formula, theory, remark, electron barrier height [eV]
VIr3 on BAs(001), ML-r2SCAN with HSE06 band edges, this method failed a lab check, 1.32